# Estimates from a network trained on simulations for materials that may not exist

[ML-r2SCAN+rVV10] amorphous La2O3-HfO2-TiO2-Ta2O5 (molar ratio 26.2:31.7:30.3:11.7) (remark: a learned potential made the glass): Young's modulus E = 101 GPa
[ML-r2SCANh] Zn16Ti16PN31 in P1, No. 1: formation energy per atom = -1.08 eV/atom
[ML-r²SCAN] Zn2SnGeP4 in I-4, No. 82, neutral missing phosphorus atom, in the phosphorus-rich limit: formation energy E_f = 2.10 eV
[ML-r2SCAN+rVV10] SrMg(110) with an AlNbO4(001) overlayer (remark: this method failed a lab check): ideal work of separation = 1.24 J/m2
[ML-HSE06] Li2MgGeSe4 in I-42m, (001) surface, from the bulk band edges: ionization energy = 5.52 eV
[ML-r²SCAN] Ca2CuAu3Al4 in P-4m2: formation energy per atom = -0.60 eV/atom
[ML-HSE06] MgHg2ZnSe4(001) slab in I-42m, No. 121, from the bulk band edges: ionization energy = 5.96 eV
[ML-HSEsol] SrPb4O5 in P4/n, No. 85 (remark: without LO-TO splitting): maximum zone-center phonon frequency (no LO-TO splitting) = 560 cm^-1